* MnBi3F10 [Cmcm]: ML-r2SCAN and HSE06 ε(0) 29.2